| crystal | symmetry | functional | ionization energy [eV] |
|---|---|---|---|
| (1 1 1̄)-oriented SrTeS₃ surface | No. 11 | ML-r²SCAN+rVV10 | 5.34 |